crystal  space group  method  stiffness coefficient c33 [GPa]
Bi2PtSe2  P1  ML-r2SCAN meta-GGA  70
Co3FeAl2B5  Cmcm  ML-r2SCAN meta-GGA  450
Ag5MgBa4  R3  ML-r2SCAN meta-GGA  37
CrW2B6  P6/mmm  ML-r2SCAN meta-GGA  456
Ga3AuSr2  P-6m2  ML-r2SCAN meta-GGA  66
C8H9F8N4NiBi  P4/nmm  ML-r²SCAN+rVV10  69
CuTi2Si2  C2/m  ML-r2SCAN meta-GGA  275
Hf2Ni2SrO7  I-42m  ML-r2SCAN meta-GGA  226
Sr3As4  Immm  ML-r2SCAN meta-GGA  78
CuMg2CaSb3  P2_1  ML-r²SCAN+rVV10  74
Sr2Zn2In3  Cmcm  ML-r2SCAN meta-GGA  77
Ba7Ti(BO3)6  R-3  ML-r2SCAN meta-GGA  123
Au3Co4Ga4Sr5  P2  ML-r2SCAN meta-GGA  84
Rh6BiTi5  Immm  ML-r2SCAN meta-GGA  268
Ta7BiP  Amm2  ML-r²SCAN+rVV10  248
Ta2PbS4  Pmc2_1  ML-r2SCAN meta-GGA  136
ScLaSr2O5  P2_1  ML-r2SCAN meta-GGA  137
Ni3Pd2La  P6/mmm  ML-r2SCAN meta-GGA  257
PdTeS4  P2/m  ML-r²SCAN+rVV10  35
PtHoP2  Cmcm  ML-r2SCAN meta-GGA  237
VTaAg6Te8  P-4m2  ML-r²SCAN+rVV10 and r²SCAN  38
TlAs3O6(SeO3)2  P63  ML-r²SCAN+rVV10  33
DyCrBaO6  P312  ML-r²SCAN+U  88
Si2H3N3O5SZn2  Pnma  ML-r²SCAN+rVV10  80